Within ML-HSE06 + SOC, the In0.625Al0.375As0.5625Sb0.4375–AlSb heterointerface, strained to CdTe (001) (remark: this method failed a lab check) is found to have a valence band lineup (In0.625Al0.375As0.5625Sb0.4375 measured from AlSb) of 0.07 eV.

Within ML-HSE06, Si(TeO4)2 (space group Pa-3, #205) is found to have an E_form of -1.24 eV/atom.

Within ML-r²SCAN+rVV10, Yb2(C4O4)2(C2O4)·4H2O (space group P2_1/c, #14) is found to have an average electron effective mass of 34 mₑ.

Within ML-r²SCAN+rVV10 with HSE06 band edges, AgScSe2(10-10) (P-3m1) on top of GaAs(111)A (F-43m), coincidence cell 2 is found to have a valence band lineup (AgScSe2 measured from GaAs) of -0.15 eV.

Mg3Mo2O8(WO3) (space group C2/m) was studied in ML-r²SCAN+U, where its εs equals 12.6.

Co2FeAl(110) (Fm-3m) on K2Te(110) (Fm-3m) was studied in ML-r²SCAN+rVV10 with HSE06 band edges (remark: this method failed a lab check), where its n-type SBH equals 0.39 eV.

a Pd(111) contact to 1L-ZrS3 was studied in ML-r²SCAN+rVV10 with HSE06 band edges (remark: this method failed a lab check), where its n-type SBH equals 0.43 eV.

Within ML-r²SCAN+rVV10, a neutral Br vacancy in Cs2WBr6 (space group I4/mmm) (Br-rich) is found to have a defect formation energy of 2.42 eV.

Within ML-r²SCAN, Mg2YNbO6 (space group R3, #146) (temperature: 300) is found to have a κL (avg., isotopically pure, 300 K, r2SCAN-BTE) of 6.1 W/(m K).

Ba3V deposited on HfSiO4 was studied in ML-r²SCAN (remark: a learned potential made the glass), where its ideal work of separation with unrelaxed surfaces equals 2.63 J/m².

BaFeAsRh (space group P-6m2, #187) was studied in ML-r²SCAN, where its compression modulus equals 75 GPa.

Within ML-r²SCAN, PbAl2S4 (space group P2/c, #13) is found to have an E_form of -1.10 eV/atom.

amorphous hafnium lanthanum scandium oxide (La/(Hf+La+Sc) = 0.45, Sc/(Hf+La+Sc) = 0.08) was studied in ML-r²SCAN+rVV10 (remark: a learned potential made the glass), where its Young modulus equals 107 GPa.

Within ML-HSE06, Tb2Ti2O5S2 (space group Pca21) is found to have an ε∞ of 5.59.

Within ML-r²SCAN, YZn2MoO6 (space group Pca2_1, #29) is found to have an E_form of -2.34 eV/atom.

K3GdSc2Cu2F16 (space group P-3) was studied in ML-HSE06, where its predicted energy gap equals 5.01 eV.

KCd6As2N2F9 (space group I4_122, #98) was studied in ML-r²SCAN, where its hole mass equals 1.96 mₑ.

Within ML-r²SCAN, Hf2Ti2ZnAgRu2 (space group I4/mmm, #139) is found to have a G-modulus of 62 GPa.

Within ML-HSE06, KHgSnBr5 (space group C2/c, #15) is found to have a predicted energy gap of 2.12 eV.

Within ML-r²SCAN+D3, amorphous Ga16Ge4Te80 (remark: a learned potential made the glass) is found to have a per-atom formation energy of -0.04 eV/atom.

Within ML-r²SCAN+rVV10, the (101) surface of Y8C3O2 (space group C2/m) is found to have a work function φ of 2.89 eV.

Cr on the Mg site in Cu2MgIn2S5 (space group C222, #21) was studied in ML-DD-RSH-CAM (remark: further charges may be stable), where its (0/-) thermodynamic transition level above the valence band edge equals 2.22 eV.

Within ML-r²SCAN, a single zinc impurity atom in Ru (ruthenium metal) (space group P6_3/mmc, #194) is found to have a solution energy E_sol (elemental solute reference) of 0.47 eV.

Mg2AuIn (space group C2, #5) was studied in ML-r²SCAN, where its plasma energy equals 5.77 eV.